Estimated by a model fitted to DFT

ML-r2SCAN+rVV10 predicts that a film of CsCl-type HoMg(100) on cubic SrHg(110) has a work of separation W_sep of 1.6 J/m^2. ML-r2SCAN+rVV10 predicts that a film of α-Co2Si(001) on t-ZrO2(101) (remark: this method failed a lab check: work of separation) has a work of separation W_sep of 1.3 J/m^2. ML-r2SCAN+rVV10 predicts that a film of orthorhombic PtSi(101) on monoclinic CaGa4O7(110) (remark: this method failed a lab check: work of separation) has a work of separation W_sep of 1.6 J/m^2. ML-r2SCAN+rVV10 gives La(001) on Ga2O3(11−20) (corundum structure) (remark: this method failed a lab check: a work of adhesion's change between two substrates) a work of separation W_sep of 3 J/m^2. ML-r2SCAN+rVV10 gives a film of chalcopyrite-type CuPN2(110) on rhombohedral SbI3(0001) a work of separation W_sep of 0.4 J/m^2. ML-r2SCAN+rVV10 predicts that a film of trigonal Te(10-10) on orthorhombic LaYO3(001) has a work of separation W_sep of 0.7 J/m^2. ML-r2SCAN+rVV10 gives a film of hexagonal Tb(10-10) on oP10-CrB4(101) a work of separation W_sep of 3.8 J/m^2. ML-r2SCAN+rVV10 gives a film of body-centered cubic Nb(110) on hexagonal NiAs(10-10) a work of separation W_sep of 3.3 J/m^2.